Estimates, from a fitted model

ML-estimated elastic constant C11 [GPa]
Al1.4Co0.6 = 240
rhombohedral Ba3 O9 Y4 (No. 146) = 190
Al0.45Si0.45Mg0.03Zn0.07 = 130
I12 K2 Na1 Tb1 Y2 = 25
Gd0.1Y0.9Ni3 = 190
As1 Cl10 Ga1 Rb2 = 18
Ag1 F6 Tl1 = 40
Os2B0.25C0.75 = 610
Pd3.04Si0.88Ta0.0768P0.0032 = 250
hexagonal Ti0.3Ge0.7 (No. 191) = 240
Zn0.99C0.01 = 160
Cs2CdCl2.31Br1.69 = 34
Ge1 Ti3 = 210
Ru2 Sn1 Ta1 = 360
cubic Br2 O6 Sr1 (No. 205) = 55
Rb2AgBiCl6 = 43
Al2 Ba3 Ge3 O12 = 150
W3Al7 (Im-3m) = 280
cubic Al2 In1 Pr1 (No. 225) = 110
Co0.2Ni0.8F2 = 150
Ce3 Y2 = 36
O3Bi5.1Te1.9 = 110
Ca17 Cr3 Ni10 Pb9 = 80
V0.66Nb0.34 = 240